Estimates for ideal, clean interfaces

Formula; Method; Remark; Work of separation [J/m²]
film of ZnSe(111)B on trigonal La2O3(0001); ML-estimated r2SCAN+rVV10; -; 0.61
film of Ti3O(0001) on YMg(111); ML-estimated r2SCAN+rVV10; -; 2.94
film of TbHg(100) on CaZn2As2(0001); ML-estimated r2SCAN+rVV10; this method failed a lab check: work of separation; 2.02
film of ZrTe2(0001) on Hf2Ge(112); ML-estimated r2SCAN+rVV10; -; 1.53
film of Co2MnGa(111) on Si(111); ML-estimated r2SCAN+rVV10; this method failed a lab check: work of separation; 4.1
film of Ti2AlC(0001) on AlSb(111)A; ML-estimated r2SCAN+rVV10; this method failed a lab check: work of separation; 2.89
film of TiN(100) on YSe(100); ML-estimated r2SCAN+rVV10; -; 1.02
Mo(110)/YOF(0001); ML-estimated r2SCAN+rVV10; this method failed a lab check: a work of adhesion's change between two substrates; 0.6
film of AuZn(111) on Ti(10-11); ML-estimated r2SCAN+rVV10; -; 3.64
film of Mo2N(001) on hexagonal MoTe2(0001); ML-estimated r2SCAN+rVV10; this method failed a lab check: work of separation; 1.2
film of Sb(0001) on RbSmO2(0001); ML-estimated r2SCAN+rVV10; this method failed a lab check: work of separation; 0.27
film of SiTe2(01-11) on CuAl(10-1); ML-estimated r2SCAN+rVV10; -; 1.31
P63/mmc C(0001) on Fm-3m Co(100); ML-estimated r2SCAN+rVV10; -; 0.68
film of FeAl6(100) on NiGe(001); ML-estimated r2SCAN+rVV10; -; 2.64
film of YSi(010) on SnS(100); ML-estimated r2SCAN+rVV10; this method failed a lab check: work of separation; 1.31
Pnma Ru2Si(010) on P-6m2 MoC(10-10); ML-estimated r2SCAN+rVV10; -; 4.61
P42/mmc PtS(100) on P-3m1 Pd3P2S8(0001); ML-estimated r2SCAN+rVV10; -; 0.56
film of SrZn2P2(0001) on LiI(111); ML-estimated r2SCAN+rVV10; -; 0.7
film of ThRh3(111) on Ti2Se(010); ML-estimated r2SCAN+rVV10; -; 3.42
film of CaO(100) on TiO2(101) [I4_1/amd]; ML-estimated r2SCAN+rVV10; -; 1.08
film of LiGa(111) on hexagonal Si3N4(10-10); ML-estimated r2SCAN+rVV10; this method failed a lab check: work of separation; 2.34
Cmcm ScSi(001) on Fd-3m LaNi2(111); ML-estimated r2SCAN+rVV10; -; 2.08
P-421c Pd4Se(100) on P-4m2 Si3Ge(110) [diamond structure (100)]; ML-estimated r2SCAN+rVV10; this method failed a lab check: work of separation; 3.93
film of MgO(100) on Cu2CdSnTe4(001); ML-estimated r2SCAN+rVV10; -; 0.39
I4/mcm CoSn2(110) on I4/mmm Sr2TiO4(001); ML-estimated r2SCAN+rVV10; this method failed a lab check: work of separation; 0.81
film of Ni3P(101) on NaCl(110); ML-estimated r2SCAN+rVV10; this method failed a lab check: work of separation; 0.69
film of Al(110) on ScB2(10-11); ML-estimated r2SCAN+rVV10; -; 2.6
film of Re(0001) on monoclinic Al2O3(100); ML-estimated r2SCAN+rVV10; this method failed a lab check: work of separation; 0.86
Fm-3m HoS(100) on I4/m Hf5Te4(110); ML-estimated r2SCAN+rVV10; -; 1.08
Zn(0001)/baddeleyite-type HfO2(−111); ML-estimated r2SCAN+rVV10; this method failed a lab check: a work of adhesion's change between two substrates; 0.65
film of Be(10-11) on IrGe(011); ML-estimated r2SCAN+rVV10; -; 2.92
film of Ir3Si(001) on bcc W(110); ML-estimated r2SCAN+rVV10; -; 6.68